Task: estimate the ML-r2SCAN meta-GGA result for Ag₂BeSiTe₄ (I4̄, tetragonal).
Answer: polaron effective mass mp* (holes) 0.286 m₀

Task: estimate the ML-r2SCAN meta-GGA result for LaSnPd (I4mm, tetragonal).
Answer: interband contribution to ε2 at 1 eV 24.0

Q: What does ML-r2SCAN + SOC give for K₅ReO₂Te (P4/mmm, tetragonal)?
A: The magnitude of the valence-band spin splitting is 0.00 meV.

Q: What does ML-r2SCAN with HSE06's shift give for glassy SiCNH (atomic ratio Si:C:N:H = 40:21:33:6, density 2.643 g/cm³) (remark: a learned potential made the glass; this method failed a lab check)?
A: The refractive index at 633 nm is 2.275.

Q: What does ML-r2SCAN meta-GGA give for NdCoSi (P4/nmm, tetragonal)?
A: The lowest bulk plasmon energy is 15.2 eV.

Q: What does ML-r2SCAN meta-GGA give for BaAu₂Te₂ (Pnma, orthorhombic)?
A: The r2SCAN gap without SOC is 0.40 eV.

Task: estimate the ML-r2SCAN meta-GGA result for Zn4B6O12Se (I-43m).
Answer: maximum longitudinal piezoelectric coefficient d33* 0.3 pC/N

Task: estimate the ML-r2SCAN meta-GGA result for Ho₂ZnGa₂Fe (C2/m, monoclinic).
Answer: smallest principal value of unscreened ħω_p 1.89 eV

Q: What does ML-r2SCAN shifted to the HSE06 gap give for YF₃ (yttrium fluoride) (P6₃/m, hexagonal)?
A: The direct-transition absorption coefficient α(589 nm) is 0.0 per μm.

Q: What does ML-r2SCAN meta-GGA give for EuIr₂Si₂ (P3₂21, trigonal)?
A: The largest magnetic moment from the spin density integrated over an atomic sphere is 6.75 Bohr magnetons.

Task: estimate the ML-r2SCAN meta-GGA result for Ac3(SO6)(BO3) (P63).
Answer: maximum thickness-shear-mode (TSM) coupling coefficient k² 0.6 %

Q: What does ML-r2SCAN meta-GGA give for ScSiIrGa (Pmmm, orthorhombic)?
A: The elastic tensor component C11 is 231 GPa.

Q: What does ML-r2SCAN meta-GGA give for SrBi2Te (P4/nmm)?
A: The solar absorptivity of the opaque material is 37.2 %.

Q: What does ML-r2SCAN+rVV10 give for Nd₅SnBi₄ (I4/m, tetragonal)?
A: The E_coh with spin-orbit coupling is 4.42 eV/atom.

Q: What does ML-r2SCAN+rVV10 shifted to the HSE06 gap give for Rb3Nb2NCl10 (I4/mmm)?
A: The direct-transition absorption coefficient α(589 nm) is 0.0 per μm.

Q: What does ML-r2SCAN meta-GGA give for CeIr₃B (Cm, monoclinic)?
A: The bulk resistivity × electron mean free path is 25.2 ×10⁻¹⁶ Ω m².